Values estimated by a neural network for possibly hypothetical materials (not calculations):

Within ML-r²SCAN, Zr₂Ti₃Si₄ in Pnma is found to have a cohesive energy of 5.84 eV atom⁻¹.